Output of a DFT surrogate for possibly hypothetical materials (not first-principles results)

1. cubic BaO(100) on top of cubic Cu(100), fit 4: ML-r²SCAN+rVV10 d_min (film–substrate) 2.1 Å
2. P42/ncm AuI(001) on Pm-3m SrZrO3(100): ML-r²SCAN+rVV10 d_min (film–substrate) 3.1 Å
3. cubic ThP(100) on top of tetragonal MgF2(101): ML-r²SCAN+rVV10 d_min (film–substrate) 2.4 Å
4. rhombohedral Ni3Se2(10-11) on top of cubic Cu(110): ML-r²SCAN+rVV10 d_min (film–substrate) 2.3 Å
5. monoclinic MoTe2(001) on top of orthorhombic BeAl2O4(100): ML-r²SCAN+rVV10 d_min (film–substrate) 2.8 Å
6. tetragonal InGaSb2(001) [zincblende (100)] on top of hexagonal InGaO3(10-12): ML-r²SCAN+rVV10 d_min (film–substrate) 1.9 Å
7. Fd-3m PrMg2(111) on Pnma SnSe(100): ML-r²SCAN+rVV10 d_min (film–substrate) 2.7 Å
8. R-3m KDyS2(0001) on R-3m YOF(0001): ML-r²SCAN+rVV10 d_min (film–substrate) 2.9 Å
9. hexagonal NbSi2(10-10) on top of cubic GaAs(110): ML-r²SCAN+rVV10 d_min (film–substrate) 2.4 Å
10. cubic ScAl3(100) on top of rhombohedral Y6WO12(01-12), fit 2: ML-r²SCAN+rVV10 d_min (film–substrate) 1.9 Å
11. P-4m2 InGaSb2(100) [zincblende (110)] on Fm-3m HoS(100): ML-r²SCAN+rVV10 d_min (film–substrate) 3.0 Å
12. orthorhombic Ag2SO4(011) on top of tetragonal InGaP2(100) [zincblende (110)], fit 4: ML-r²SCAN+rVV10 d_min (film–substrate) 2.0 Å
13. I4/mmm MoSi2(001) on I4/mmm Mn2Au(001): ML-r²SCAN+rVV10 d_min (film–substrate) 2.4 Å
14. cubic MgAl2O4(110) on top of cubic CsCl(110): ML-r²SCAN+rVV10 d_min (film–substrate) 2.4 Å
15. tetragonal ZnGeP2(110) on top of orthorhombic Au2O3(110): ML-r²SCAN+rVV10 d_min (film–substrate) 1.7 Å
16. rhombohedral Cr2O3(01-12) on top of rhombohedral Pd20Te7(11-20), fit 2: ML-r²SCAN+rVV10 d_min (film–substrate) 2.1 Å
17. orthorhombic BiNbO4(010) on top of hexagonal Ti3Al(0001): ML-r²SCAN+rVV10 d_min (film–substrate) 1.9 Å
18. Pm-3m YZn(111) on P63/mmc C(0001): ML-r²SCAN+rVV10 d_min (film–substrate) 2.5 Å
19. hexagonal Ti(0001) on top of tetragonal Ba2TiSi2O8(110): ML-r²SCAN+rVV10 d_min (film–substrate) 2.0 Å
20. Fm-3m TaN(100) on Pm-3m SrTiO3(100): ML-r²SCAN+rVV10 d_min (film–substrate) 2.0 Å
21. monoclinic SrAl4O7(001) on top of cubic MgO(100): ML-r²SCAN+rVV10 d_min (film–substrate) 1.8 Å
22. cubic LaSn3(100) on top of monoclinic MnPS3(001): ML-r²SCAN+rVV10 d_min (film–substrate) 3.0 Å
23. P4/nmm HfSiS(001) on I4/mmm Sr4As2O(001): ML-r²SCAN+rVV10 d_min (film–substrate) 3.0 Å
24. rhombohedral BaNiF6(10-10) on top of orthorhombic BaGeO3(001): ML-r²SCAN+rVV10 d_min (film–substrate) 2.5 Å
25. orthorhombic ZnSb(100) on top of orthorhombic Bi2TeO6(010): ML-r²SCAN+rVV10 d_min (film–substrate) 1.9 Å
26. cubic RuSe2(100) on top of tetragonal YSi2(001): ML-r²SCAN+rVV10 d_min (film–substrate) 2.3 Å
27. tetragonal Ga2AsP(100) [zincblende (110)] on top of hexagonal GaN(11-20): ML-r²SCAN+rVV10 d_min (film–substrate) 1.9 Å
28. cubic ZnS(110) on top of orthorhombic PdGe(011): ML-r²SCAN+rVV10 d_min (film–substrate) 2.3 Å
29. Pmmn Cu3Ge(001) on P-421c Pd4Se(100): ML-r²SCAN+rVV10 d_min (film–substrate) 2.5 Å
30. cubic Li(100) on top of cubic Cu(100), fit 3: ML-r²SCAN+rVV10 d_min (film–substrate) 2.4 Å
31. tetragonal Fe2B(101) on top of hexagonal NiSb(10-10): ML-r²SCAN+rVV10 d_min (film–substrate) 2.2 Å
32. orthorhombic K2SO4(100) on top of tetragonal LaCuOSe(102): ML-r²SCAN+rVV10 d_min (film–substrate) 2.4 Å